crystal  space group  system  method  remark  result
AgGaO2  #166  point defect V_Ag, in the growth that favours it most  ML-r2SCAN with HSE06 band edges  further charges may be stable  formation energy with Fermi level in mid gap 1.05 eV
ordered CdTe0.25Se0.75  #25  point defect Pm_Cd  ML-r2SCAN+rVV10 with HSE06 band edges  further charges may be stable; 4f levels left out  transition level above valence band (+1/0) 1.24 eV
KAgTe (001)  #129  -  ML-r2SCAN  -  ionization energy 2.63 eV
amorphous SiO2/HfO2 gate stack with 75% Sr–25% U oxide dipole layer  -  -  ML-r2SCAN  a learned potential made the glass; this method failed a lab check; the HfO2 is largely crystalline  threshold shift -0.749 V
Zr6Si5C4N6  Immm  (010) surface  ML-r2SCAN  -  surface energy 1.51 J/m2
Sc24NiP7Th32  P1  -  ML-r2SCAN+rVV10  -  bulk modulus 67 GPa
BiHfS  #12  -  ML-r2SCAN+rVV10  -  plasma frequency 4.30 eV
Ca2NiMoO6 (010)  #14  -  an ML model of the study of adsorption in HSE06 (starting from r2SCAN's structures)  -  adsorption energy of H by HSE06 -0.68 eV
Ag  #194  dilute Sn solute  ML-r2SCAN  -  heat of solution from its element 0.04 eV
monolayer SnS2 on HfTe2  -  -  ML-r2SCAN+rVV10 with HSE06 band edges  this method failed a lab check  electron barrier 0.26 eV
amorphous Sn0.51In0.24Ge0.25O1.88  -  -  ML-r2SCAN+rVV10  a learned potential made the glass  formation energy -1.74 eV/atom
Ta2O5  #5  -  ML-r2SCAN  -  hole mass 2.34 m_e
InP(110)/Ni3Ge interface  -  -  ML-r2SCAN  -  interface energy 0.82 J/m²
junction between In0.25Al0.75As0.375Sb0.625 and AlSb grown on InP(001)  -  -  ML-HSE06 + SOC  this method failed a lab check  hole barrier from the first layer into the second -0.13 eV
La2Co3ZnGe4  #115  -  ML-r2SCAN  -  shear modulus 57 GPa
Re(0001)/Sb2O3(100) (valentinite type) stack  -  -  ML-r2SCAN+rVV10 with HSE06 band edges  -  electron barrier 1.18 eV
junction between In0.125Al0.1875Ga0.6875As and In0.4375Ga0.5625As0.75Sb0.25 grown on GaAs(001)  -  -  ML-HSE06 + SOC  this method failed a lab check  hole barrier from the first layer into the second -0.60 eV
CsRbTiF6  #148  -  ML-r2SCAN  -  shear modulus 8.5 GPa
Na2Te(111) (Fm-3m)/CdSe(10-10) (P63mc) junction  -  -  ML-r2SCAN+rVV10 with HSE06 band edges  -  valence offset (film less substrate) -0.04 eV
ordered Sn0.75Ge0.25O2  #71  point defect H_i  an ML model of the study of a defect (r2SCAN, against HSE06's band edges)  further charges may be stable  defect's formation energy in mid-gap, under the growth that favours it -0.49 eV
NaCo4Si2  P4/nmm  (111) surface  ML-RPBE  -  adsorption energy of H by RPBE -0.52 eV
chalcopyrite-ordered In0.5Ga0.5As  -  point defect P_In  ML-r2SCAN+rVV10 with HSE06 band edges  further charges may be stable  transition level above valence band (0/-1) 1.25 eV
LiFe14C4TcO20 (001)  #11  -  an ML model of the study of adsorption in HSE06 (starting from r2SCAN's structures)  -  adsorption energy of CO by HSE06 -0.88 eV
CsMgP  P4/nmm  -  ML-r2SCAN+rVV10  -  mean electron effective mass 0.35 m_e